# Output of a DFT surrogate for known or invented materials (not first-principles results)

AgAsS₂ (C2/c), (102) facet by ML-r²SCAN+rVV10 -> specific surface energy 0.39 J/m^2